Surrogate-model predictions

crystal  functional  remark  interface separation energy [J/m²]
orthorhombic Na2PtO2(001) with a PbFCl-type LaSF(001) overlayer  ML-r2SCAN+rVV10  -  0.5
chalcopyrite AgGaTe2(110) with a chalcopyrite-type ZnSnSb2(110) overlayer  ML-r2SCAN+rVV10  -  1.04
P41212 SiO2(001) on Pnma Sr3GeO(010)  ML-r2SCAN+rVV10  -  2.99
β-ThCl4(101) with a tetragonal ZrSiS(001) overlayer  ML-r2SCAN+rVV10  this method failed a lab check: work of separation  0.25